Cd8SrAl4 (I4/mmm), (111) surface by ML-r²SCAN => vacuum work function 3.8 eV
TiPbCl6 (R-3), (10-14)-oriented surface by ML-r2SCAN+rVV10 => surface energy σ 0.2 J m-2